{"formula": "RhH4P4", "sg": "P1", "xc": "ML-DFT (r2SCAN)", "effective mass of a hole (m*h) [m₀]": 1.59}